- cubic Al(110)/orthorhombic GeS(100) junction: ML-r2SCAN+rVV10 (remark: this method failed a lab check) ideal work of separation (W$_{sep}$) 0.68 J/m^2
- KBa2HfTaO7 (space group P4/nmm): ML-DFT (r2SCAN) ΔE$_f$ -3.25 eV per atom
- RbCdAg$_7$GeSe$_7$ (space group I-4, tetragonal), (1 0 1) surface: ML-DFT (r2SCAN) IP 4.71 eV
- CaPdGa$_{11}$ (space group C2/m, monoclinic): ML-DFT (r2SCAN) ΔE$_f$ -0.14 eV per atom
- Mo$_2$C (space group Pn-3m, cubic): ML-DFT (r2SCAN) (remark: without LO-TO splitting) highest Γ-point phonon frequency 669 cm-1
- Sr$_4$Sn$_2$Te$_2$Se$_3$S (space group P-1, triclinic): ML-r2SCAN and r2SCAN+rVV10 ε$_∞$ 8.2
- Al$_2$GePb (space group Amm2, orthorhombic), (0 0 1) surface: ML-RPBE RPBE E$_{ad}$(OH) -0.42 eV
- AlRe on amorphous HfO2: ML-DFT (r2SCAN) (remark: a learned potential made the glass; this method failed a lab check) metal gate effective work function 3.65 eV
- monolayer InSe supported on Re(0001): ML-r2SCAN+rVV10 W$_{ad}$ (unrelaxed) 2.33 J/m^2
- Rh$_3$Ir gate on amorphous SiO$_2$: ML-DFT (r2SCAN) (remark: a learned potential made the glass) W$_{sep}$ (unrelaxed) 0.60 J/m^2
- Sr$_4$CaScSn$_{18}$ (space group P4mm, tetragonal), (0 0 1) surface: ML-RPBE ΔE_H (RPBE) 0.28 eV
- VRh on O-terminated diamond(001): ML-DFT (r2SCAN) specific interface energy γ$_i$ -3.57 J/m^2